Neural-network predictions.

Calculations on CrNi6Zn5 (space group P-1) with ML-DFT-r2SCAN yield a best-axis ρλ of 16 ×10⁻¹⁶ Ω m².

Calculations on S5Fe2P (space group I4/mcm) with ML-DFT-r2SCAN yield a best-axis ρλ of 83 ×10⁻¹⁶ Ω m².